# Predictions of a model fitted to DFT (not calculations)

amorphous S-Ge-Te (34 at.% Ge and 22 at.% Te, balance S) / ML-r2SCAN meta-GGA (remark: a learned potential made the glass) / static dielectric constant: 11.1
amorphous hafnium tantalum zirconium silicon oxide (Ta/(Hf+Ta+Zr+Si) = 0.27, Zr/(Hf+Ta+Zr+Si) = 0.16, Si/(Hf+Ta+Zr+Si) = 0.14) / ML-r2SCAN meta-GGA (remark: a learned potential made the glass) / static dielectric constant: 16.3